| Formula | Theory | Remark | Young's modulus [GPa] |
|---|---|---|---|
| Ta–P–Hf–O glass (17.6 at.% Ta, 9.5 at.% P, 1.7 at.% Hf and 71.2 at.% O) | ML-r2SCAN+rVV10 | a learned potential made the glass | 77 |